Surrogate-model predictions

| Crystal | Method | Remark | Work of separation [J/m²] |
|---|---|---|---|
| NaCl-type PaAs(100) on top of trigonal dititanium oxide (01-11) | surrogate r²SCAN+rVV10 | - | 2.26 |
| Cmcm SnSe(010) on Pn-3m Ag2O(100) | surrogate r²SCAN+rVV10 | - | 1.37 |
| cubic yttrium dihydride (110) on top of hexagonal zirconium diboride (11-20) | surrogate r²SCAN+rVV10 | - | 2.11 |
| hexagonal magnesium(0001) on top of β-Ta2N(11-2-1) | surrogate r²SCAN+rVV10 | - | 2.55 |
| cubic hafnium dodecaboride (100) on top of tetragonal iron platinum (100) | surrogate r²SCAN+rVV10 | - | 4.66 |
| monoclinic vanadium pentoxide (001) on top of α-ZnAl2S4(111) | surrogate r²SCAN+rVV10 | - | 0.86 |
| hexagonal LaGa2(0001) on top of scheelite-type CaZnF4(001) | surrogate r²SCAN+rVV10 | this method failed a lab check: work of separation | 2.17 |
| B2 TmTl(110) on top of tetragonal molybdenum disilicide (001) | surrogate r²SCAN+rVV10 | - | 2.6 |
| P6/mmm LaGa2(10-12) on I4/mmm BaO2(001) | surrogate r²SCAN+rVV10 | this method failed a lab check: work of separation | 1.72 |
| C49 zirconium disilicide (010) on top of hexagonal zinc sulfide (10-10) [4H polytype] | surrogate r²SCAN+rVV10 | this method failed a lab check: work of separation | 1.69 |
| orthorhombic nickel germanide (101) on top of rhombohedral CuRhO2(10-14) | surrogate r²SCAN+rVV10 | this method failed a lab check: work of separation | 2.35 |
| tantalum nitride (10-10) (P-62m) on top of fcc copper(111) | surrogate r²SCAN+rVV10 | - | 3.26 |
| cubic niobium nitride (100) on top of tetragonal InGaP2(001) [zincblende (100)] | surrogate r²SCAN+rVV10 | this method failed a lab check: work of separation | 0.99 |
| R-3m MoB2(10-14) on P3121 IrGe4(0001) | surrogate r²SCAN+rVV10 | - | 2.73 |
| P-3m1 SnSe2(0001) on I-42d CuAlSe2(101) | surrogate r²SCAN+rVV10 | - | 0.19 |
| matlockite-type barium hydride chloride (001) on top of rhombohedral Ga3PO7(11-20) | surrogate r²SCAN+rVV10 | - | 1.3 |